Learned estimates of DFT results for real and hypothetical materials (not first-principles results)

We ran ML-r²SCAN on Zn32PoO16S15 (space group I-4) and found that its mean electron mass is 0.21 electron masses.